Estimates for ideal, clean interfaces

| crystal | functional | W_sep [J/m²] |
|---|---|---|
| Pmmn CrSBr(001) on Pna21 CdP2(010) | ML-predicted r2SCAN+rVV10 | 0.3 |